Neural-network predictions for materials that may not exist (not first-principles results):

| crystal | symmetry | case | method | remark | result |
|---|---|---|---|---|---|
| CsTbO2 | R-3m | - | ML-r²SCANh | without LO-TO splitting | top zone-centre optical mode 468 cm^-1 |
| In$_2$GaN$_3$ (indium gallium nitride) | #169 | Pd$_{\mathrm{Ga}}$ | ML-DD-RSH-CAM | further charges may be stable | acceptor ionization energy (-/0) 1.52 eV |